Properties predicted by machine learning for materials that may not exist

Li2Ga2Te3S (C2), Ho on Li's site, in the growth that favours it most by ML-r2SCAN+rVV10 with HSE06 band edges (remark: further charges may be stable) -> formation energy ΔEf with the Fermi level at the center of the bandgap 2.5 eV
Cu2CdGeTe2S2 (C2), Li on Cd's site, in the growth that favours it most by ML-r2SCAN with HSE06 band edges (remark: further charges may be stable) -> formation energy ΔEf with the Fermi level at the center of the bandgap 0.1 eV
AsSb7S12 (C2/m), S on Sb's site, in the growth that favours it most by ML-r2SCAN+rVV10 with HSE06 band edges (remark: further charges may be stable) -> formation energy ΔEf with the Fermi level at the center of the bandgap 1.0 eV
BiF5 (C2/c), O on F's site, in the growth that favours it most by ML-r2SCAN with HSE06 band edges (remark: further charges may be stable) -> formation energy ΔEf with the Fermi level at the center of the bandgap 2.2 eV
orthorhombic barium indate, fluorine-on-oxygen substitution (F(O)) by an ML model of the study of a defect (r2SCAN+rVV10, against HSE06's band edges) (remark: further charges may be stable) -> defect formation energy (DFE) with EF at the center of the band gap, under defect-favoring growth conditions -0.2 eV
indium(III) phosphide (F-43m), strontium-on-indium substitution (Sr(In)) by an ML model of the study of a defect (r2SCAN+rVV10, against HSE06's band edges) (remark: further charges may be stable) -> defect formation energy (DFE) with EF at the center of the band gap, under defect-favoring growth conditions 2.3 eV
bismuth tantalate (I4₁/a), bismuth self-interstitial (Biᵢ), at the allowed chemical potentials that minimize its formation energy by ML-r2SCAN with HSE06 band edges (remark: further charges may be stable) -> formation energy ΔEf with the Fermi level at the center of the bandgap 3.2 eV
AsGa₄Sb₃ (I-42m), silver-on-gallium substitution (Ag(Ga)), at the allowed chemical potentials that minimize its formation energy by ML-r2SCAN+rVV10 with HSE06 band edges (remark: further charges may be stable) -> formation energy ΔEf with the Fermi level at the center of the bandgap 1.2 eV
O₂₅Sb₂Ta₂V₆ (P2), sulfur-on-oxygen substitution (S(O)), at the allowed chemical potentials that minimize its formation energy by ML-r2SCAN with HSE06 band edges (remark: further charges may be stable) -> formation energy ΔEf with the Fermi level at the center of the bandgap 2.1 eV
titania (Pbcn), tin-on-titanium substitution (Sn(Ti)), at the allowed chemical potentials that minimize its formation energy by ML-r2SCAN with HSE06 band edges (remark: further charges may be stable) -> formation energy ΔEf with the Fermi level at the center of the bandgap 0.5 eV
HfO₄Sr₂ (P4₂/ncm), lanthanum-on-strontium substitution (La(Sr)) by an ML model of the study of a defect (r2SCAN, against HSE06's band edges, with one trapped carrier's self-interaction removed) (remark: further charges may be stable) -> defect formation energy (DFE) with EF at the center of the band gap, under defect-favoring growth conditions -1.4 eV
O₈PuZr₃ (Pna2₁), vacant zirconium site (Vac(Zr)), at the allowed chemical potentials that minimize its formation energy by ML-r2SCAN with HSE06 band edges (remark: further charges may be stable) -> formation energy ΔEf with the Fermi level at the center of the bandgap 4.2 eV
Mg3MoO6 (R-3), Ta on Mo's site, in the growth that favours it most by ML-r2SCAN with HSE06 band edges (remark: further charges may be stable) -> formation energy ΔEf with the Fermi level at the center of the bandgap 1.0 eV
nickel pyrovanadate (C2/c), tungsten-on-vanadium substitution (W(V)), at the allowed chemical potentials that minimize its formation energy by ML-r2SCAN with HSE06 band edges (remark: further charges may be stable) -> formation energy ΔEf with the Fermi level at the center of the bandgap 0.1 eV
AgGaMgSe₃ (Cm), strontium-on-silver substitution (Sr(Ag)), at the allowed chemical potentials that minimize its formation energy by ML-r2SCAN+rVV10 with HSE06 band edges (remark: further charges may be stable) -> formation energy ΔEf with the Fermi level at the center of the bandgap 1.6 eV
La3Sb5O12 (I-43m), P on O's site by an ML model of the study of a defect (r2SCAN, against HSE06's band edges, with one trapped carrier's self-interaction removed) (remark: further charges may be stable) -> defect formation energy (DFE) with EF at the center of the band gap, under defect-favoring growth conditions 4.6 eV